{"compound": "spinel ZnRh2O4(100) covered by orthorhombic InGaN2(010) [wurtzite (10-10)]", "method": "ML-r²SCAN+rVV10", "remark": "this method failed a lab check", "W_sep [J/m²]": 2.70}
{"compound": "P42/mnm IrO2(110) on Pnnm NiSb2(101)", "method": "ML-r²SCAN+rVV10", "remark": "this method failed a lab check", "W_sep [J/m²]": 1.84}